ML estimates for known or invented materials (not first-principles results).

When monoclinic MgMoS₄ (C2/m) is calculated with ML-HSE, the estimated lowest direct bandgap including spin-orbit interaction is 0.9 eV.